Na$_2$Ga$_2$TiGeO$_8$ in R3, no. 146
functional: ML-DFT-r2SCAN
G: 27.2 GPa